Machine-learning estimates, not calculations

{"formula": "tetragonal WSi2(101) on orthorhombic YGe3(010)", "xc": "ML-predicted r2SCAN+rVV10", "work of separation [J/m²]": 2.4}
{"formula": "cubic TiC(100) on hexagonal NbAu2(11-20)", "xc": "ML-predicted r2SCAN+rVV10", "work of separation [J/m²]": 2.7}
{"formula": "Fd-3m YPt2(110) on I4/m Nb5Te4(110)", "xc": "ML-predicted r2SCAN+rVV10", "work of separation [J/m²]": 1.7}
{"formula": "tetragonal Y2BiO2(103) on hexagonal Co(10-10)", "xc": "ML-predicted r2SCAN+rVV10", "work of separation [J/m²]": 1.8}
{"formula": "tetragonal Hf5Te4(110) on cubic SnTe(110)", "xc": "ML-predicted r2SCAN+rVV10", "remark": "this method failed a lab check: work of separation", "work of separation [J/m²]": 0.7}
{"formula": "Im-3m Li(111) on P-3m1 CaZn2As2(0001)", "xc": "ML-predicted r2SCAN+rVV10", "remark": "this method failed a lab check: work of separation", "work of separation [J/m²]": 1.5}
{"formula": "orthorhombic Nb2B3(010) on orthorhombic ScSi(111)", "xc": "ML-predicted r2SCAN+rVV10", "work of separation [J/m²]": 3.3}
{"formula": "Pd(111) on a W2B(101) substrate", "xc": "ML-predicted r2SCAN+rVV10", "remark": "this method has passed no lab check, and failed one on pairs that react", "work of separation [J/m²]": 4.8}
{"formula": "orthorhombic Ga(100) on cubic TbMg(100)", "xc": "ML-predicted r2SCAN+rVV10", "work of separation [J/m²]": 2.6}
{"formula": "cubic ZrRu(110) on cubic Rb3AuO(110)", "xc": "ML-predicted r2SCAN+rVV10", "remark": "this method failed a lab check: work of separation", "work of separation [J/m²]": 1.8}
{"formula": "cubic Yb(111) on cubic YPt3(111)", "xc": "ML-predicted r2SCAN+rVV10", "work of separation [J/m²]": 3.1}
{"formula": "cubic NdTe(100) on orthorhombic Nb2B3(010)", "xc": "ML-predicted r2SCAN+rVV10", "work of separation [J/m²]": 2.2}